# Surrogate-model predictions for known or invented materials

ML-r2SCAN+rVV10 with HSE06 band edges predicts that BiS$_2$(10$\bar{1}$)/HgCdO$_2$(11$\bar{1}$) has a valence band discontinuity ΔE$_v$ (positive if higher in BiS$_2$) of 1.01 eV. ML-r2SCAN+rVV10 predicts that C$_2$H$_5$MgN$_3$O$_5$S (P$\bar{1}$) (remark: without LO-TO splitting) has a highest Γ-point phonon frequency of 3675 cm⁻¹.